Surrogate-model predictions

Crystal; Functional; Remark; Work of separation W_sep [J/m²]
YGe(111)/hexagonal CdSe(10-10); ML-estimated r2SCAN+rVV10; this method failed a lab check: work of separation; 0.92
ZrSi(010)/HgIn(10-14); ML-estimated r2SCAN+rVV10; -; 1.48
Pa(101)/Ba2Nb5O9(001); ML-estimated r2SCAN+rVV10; -; 2.71
SrCaGe(100)/AlN(10-10); ML-estimated r2SCAN+rVV10; -; 1.54
Sn(100)/PbS(100); ML-estimated r2SCAN+rVV10; this method failed a lab check: work of separation; 0.53
LaCuO3(11-20)/CuInS2(110); ML-estimated r2SCAN+rVV10; this method failed a lab check: work of separation; 1.42
Pbam Y4C5(010) on I4/mmm TiAl3(112); ML-estimated r2SCAN+rVV10; -; 2.4
CaPtO3(001)/Ga3PO7(11-20); ML-estimated r2SCAN+rVV10; -; 2.03
tetragonal YSi2(103)/BaCu2S2(001); ML-estimated r2SCAN+rVV10; this method failed a lab check: work of separation; 1.93
Ru(0001)/Te2O5(100); ML-estimated r2SCAN+rVV10; this method failed a lab check: work of separation; 2.48
V3Si(111)/cubic C(111); ML-estimated r2SCAN+rVV10; this method failed a lab check: work of separation; 5.79
Bi2Al4O9(001)/BiI3(01-12); ML-estimated r2SCAN+rVV10; -; 0.56